Values estimated by a neural network for possibly hypothetical materials

[ML-HSE06 + SOC] InAs0.625P0.375/In0.9375Al0.0625As on Al0.5Ga0.5Sb(001) (remark: this method failed a lab check): hole barrier from the first layer into the second = -0.1 eV
[ML-r2SCAN with HSE06 band edges] ZnGeAsP [Cc], Sb on Ge's site (remark: further charges may be stable): transition level above valence band (0/-1) = 1.5 eV
[ML-HSE06 hybrid DFT] YPS4 [I41/acd]: electronic permittivity = 5.3
[ML-r2SCAN+rVV10] CrAl7ScSi2N12 [I-4m2]: shear modulus = 114 GPa
[ML-r2SCAN with HSE06 band edges] AlN [P63mc], Mn on Al's site, in the growth that favours it most (remark: further charges may be stable): formation energy with Fermi level in mid gap = 1.4 eV
[ML-HSE06 + SOC] interface of Zn0.9375Cd0.0625S0.375Se0.625 with In0.4375Ga0.5625P (substrate: Al0.1875Ga0.8125As(001)) (remark: this method failed a lab check): hole barrier from the first layer into the second = -0.6 eV
[ML-r2SCAN meta-GGA] CuAl2 on GaAs(001): interface energy = 0.8 J/m²
[ML-r2SCAN meta-GGA] BaSO4 [Cmcm], (001) surface, from the bulk band edges: ionization energy = 6.7 eV
[ML-r2SCAN meta-GGA] SiRu2 [P63/mmc]: phonon-limited resistivity at 300 K = 39 μΩ cm
[ML-r2SCAN+rVV10] ScBr3 [R-3], (11-26) surface, from the bulk band edges: ionization energy = 7.5 eV
[ML-HSE06 hybrid DFT] Sc2(CN2)3 [R-3c], (10-10) surface, from the bulk band edges: ionization energy = 7.8 eV
[ML-r2SCAN with hybrid band edges] amorphous Hf0.8Sr0.2Se1.54N0.17 gate dielectric on gallium nitride (remark: a learned potential made the glass; this method failed a lab check): electron barrier = 1.1 eV
[ML-r2SCAN meta-GGA] (001) Ag2Mg3Ca2 surface [C2/m]: surface energy = 0.7 J/m2
[ML-r2SCAN meta-GGA] crystalline WZr on amorphous HfO2 with 2 O/nm² between them (remark: a learned potential made the glass): unrelaxed work of separation = 3.7 J/m²
[ML-HSE06+D3] Mg2Na4Si4S7 [Pnma]: energy of formation = -1.0 eV/atom
[ML-r2SCAN meta-GGA] Mo2C [I4/mcm], (211) surface: surface energy = 2.7 J/m2
[ML-r2SCAN meta-GGA] (001) m-VLaO4 surface, from the bulk band edges: ionization energy = 7.8 eV
[ML-r2SCAN+rVV10] Nb2PtS6 (2L) (remark: this method failed a lab check): work of separation = 0.35 J/m²
[ML-r2SCAN meta-GGA] GaNi2Ba2 [Cmmm]: bulk modulus = 36 GPa
[ML-r2SCAN meta-GGA] V3CrCa4O12 [Pmc21]: energy of formation = -3.0 eV/atom
[ML-HSE06 hybrid DFT] Mg2Cd3Se5 [I-4m2], Tb on Cd's site (remark: further charges may be stable; 4f levels left out): transition level above valence band (+1/0) = 2.2 eV
[ML-r2SCAN meta-GGA] MgLiCsS2 [I-4m2]: mean electron mass = 0.4 m_e
[ML-r2SCAN meta-GGA] CrPt on top of amorphous hafnium oxide (remark: a learned potential made the glass): unrelaxed work of separation = 2.6 J/m²
[ML-r2SCAN+rVV10] SnGaCsTe3 [Cmcm], neutral tellurium vacancy (VTe), Te-rich: defect formation energy = 1.6 eV